ML estimates for known or invented materials (not simulated directly)

Mg₄V₃NiAg₅ in R-3m was studied in ML-DFT-r2SCAN, where its interband imaginary permittivity ε″ at 1.5 eV equals 28.8.
Y6U12Si8Rh23 in I4/mmm was studied in ML-DFT-r2SCAN, where its interband imaginary permittivity ε″ at 1.5 eV equals 28.9.
Within ML-DFT-r2SCAN, YPdGa in P2₁/c is found to have an interband imaginary permittivity ε″ at 1.5 eV of 24.1.
Within ML-DFT-r2SCAN, Ca5Zn5Cu4Si4 in C2/m is found to have an interband imaginary permittivity ε″ at 1.5 eV of 21.5.
Ta₂CrSe in Amm2 was studied in ML-DFT-r2SCAN, where its interband imaginary permittivity ε″ at 1.5 eV equals 27.9.
Hf₆ScGe in R-3 was studied in ML-DFT-r2SCAN, where its interband imaginary permittivity ε″ at 1.5 eV equals 28.6.
Within ML-DFT-r2SCAN, MgWCoZn in F-43m is found to have an interband imaginary permittivity ε″ at 1.5 eV of 32.4.
Within ML-DFT-r2SCAN, Ca₃Mg₂Pt₂ in C2/m is found to have an interband imaginary permittivity ε″ at 1.5 eV of 17.5.
Sr5Mg in Cm was studied in ML-DFT-r2SCAN, where its interband imaginary permittivity ε″ at 1.5 eV equals 10.3.
Cu₅AgZn₄ in P4/mmm was studied in ML-DFT-r2SCAN, where its interband imaginary permittivity ε″ at 1.5 eV equals 2.23.
Within ML-DFT-r2SCAN, Zn₆CuIr in Pmm2 is found to have an interband imaginary permittivity ε″ at 1.5 eV of 24.9.
Hf₂V₃Ir in R-3m was studied in ML-DFT-r2SCAN, where its interband imaginary permittivity ε″ at 1.5 eV equals 46.7.
SrPdSn₂K in I4mm was studied in ML-DFT-r2SCAN, where its interband imaginary permittivity ε″ at 1.5 eV equals 14.1.
Within ML-DFT-r2SCAN, SrCoZn in Imma is found to have an interband imaginary permittivity ε″ at 1.5 eV of 23.5.
La₃Eu₂Y₆Mg₆Ni₁₀ in P-1 was studied in ML-DFT-r2SCAN, where its interband imaginary permittivity ε″ at 1.5 eV equals 23.4.
Within ML-r2SCAN+rVV10, BaTa8S16 in P-3m1 is found to have an interband imaginary permittivity ε″ at 1.5 eV of 2.02.
Within ML-DFT-r2SCAN, ScTa₅Nb₈Cr₂W₂ in Pm is found to have an interband imaginary permittivity ε″ at 1.5 eV of 26.1.
HfAu₆Sc in C2/m was studied in ML-DFT-r2SCAN, where its interband imaginary permittivity ε″ at 1.5 eV equals 23.4.
Ir₃Pd₃Sn in Cmmm was studied in ML-DFT-r2SCAN, where its interband imaginary permittivity ε″ at 1.5 eV equals 38.7.
Within ML-DFT-r2SCAN, TaMoPd₅RuBr in P4₂/m is found to have an interband imaginary permittivity ε″ at 1.5 eV of 31.6.
Within ML-DFT-r2SCAN, Ba₆PtAu₂S in R3 is found to have an interband imaginary permittivity ε″ at 1.5 eV of 10.2.
Mg₈In₂₁Bi₃Pd₂₈Rh₄ in R3m was studied in ML-DFT-r2SCAN, where its interband imaginary permittivity ε″ at 1.5 eV equals 17.1.
HoZrGa₂Pd₉F₂ in Cm was studied in ML-DFT-r2SCAN, where its interband imaginary permittivity ε″ at 1.5 eV equals 22.6.
NbCoRuRh in Pmmm was studied in ML-DFT-r2SCAN, where its interband imaginary permittivity ε″ at 1.5 eV equals 42.3.